Estimates, from a fitted model

For each compound: ML-estimated E_g [eV]; ML-estimated thermal expansion coefficient α [10⁻⁶ K⁻¹]; ML-estimated highest phonon frequency [THz]; ML-estimated static dielectric constant ε_s
Au6PSe5O (F-43m, #216), 1.16 15.6 17.4 13
Y0.95Sc0.05AgHfS4, 1.87 7.4 10.9 17
zinc tetraphosphide, 1.12 8.0 14.5 14
La2SnS5, 1.50 13.7 10.2 23
In0.45Ga0.55P, 1.98 5.4 11.0 12
KSm2RuO6, 1.47 10.7 21.8 18
Cs3B(AsO4)2 (C2/m, #12), 5.21 25.7 33.7 6.9
GeS3, 2.74 18.9 14.4 7.0
Fe2O2.92F0.08, 2.20 9.8 19.8 22
RuAs0.75Ge0.25S, 1.09 8.3 13.2 23
RbTbO2, 5.03 12.6 13.9 13
Cs4CaI6 (R-3c, #167), 5.21 41.0 3.94 6.0
lithium ytterbium sulfide, 2.70 16.8 9.35 14
Y0.33Sb1.67Te3, 0.36 16.4 5.10 130
CsPr2Li2.25Ag0.75Te5, 1.54 21.8 7.91 14
NdS2Tl (R-3m, #166), 2.07 15.3 7.11 24